Approximate values: calculated results with some random noise added.

Turning to a Ti3Sb/CdTe(001) Schottky contact (remark: this method failed its lab check), the approximate r2SCAN with HSE06 band edges n-type barrier height amounts to about 0.38 eV.
Question: For Cd in place of Al, Ga or In at the interface of In0.5Al0.5P on In0.5Ga0.5P(001) (1.55×10¹⁴ per cm²), what is the ΔE_seg (In0.5Al0.5P bulk → interface) in approximate r²SCAN? Answer: about -0.17 eV.
This section concerns migration of the F_{O}–V_{O} pair in cubic Y2O3 (Ia-3, cubic, bixbyite, charge state +3) (remark: The guest and the vacancy have formal charges of one sign, so they may repel, and be kept together only by the definition), whose migration barrier in all three dimensions in approximate r²SCAN is 0.6 eV.
We consider a pair made of tellurium-site phosphorus and tellurium-site phosphorus in CdTe (remark: a lower state of P_Te–P_Te(+1) may be missing), for which the approximate HSE (2-/+) CTL below the CBM is about 1.4 eV.
As for Ti on Zr's site next to interstitial O in monoclinic ZrO2 (P21/c), the association energy (energy cost of separating the pair) for neutral pair from neutral constituents with approximate HSE comes out at about -0.2 eV.
